Al₅AsBa₄O₁₂Si (I4̄) was studied in ML-DFT-r2SCAN, where its cohesive energy equals 6.06 eV atom⁻¹.
the Ca-Zn-Sn compound Ca₂Zn₂Sn₃ (Cmcm) was studied in ML-DFT-PBEsol, where its Young's modulus of elasticity equals 68 GPa.
Within ML-DFT-r2SCAN, Ga₂Ge₂Se₇Sr₂ (Pm) is found to have a maximum longitudinal piezoelectric voltage coefficient of 41 mV m/N.
the orthorhombic K₂PtS₂(013)/cubic ZnTe(110) heterojunction was studied in ML-r2SCAN+rVV10 with HSE06 band edges, where its band offset CBM(K₂PtS₂) − CBM(ZnTe) equals 0.20 eV.
Na₂Nb₂O₁₇P₂Zn₆ (P3̄m1) was studied in ML-DFT-HSE06, where its linear birefringence equals 0.045.
Within ML-DFT-r2SCAN, the Sr-Ga-Sn-Au compound Sr₄Ga₇SnAu₃ (P4/nmm) is found to have a visible transmittance T_vis at a film thickness of 10 nm of 25.7 %.
Cs3KBr4 (Cmmm) was studied in ML-r2SCAN+rVV10 shifted to the HSE06 gap, where its birefringence in the long-wavelength limit equals 0.0010.
Ge₃Hf₂Se (P4mm) was studied in ML-DFT-PBEsol, where its volume per atom equals 17.7 Å^3/atom.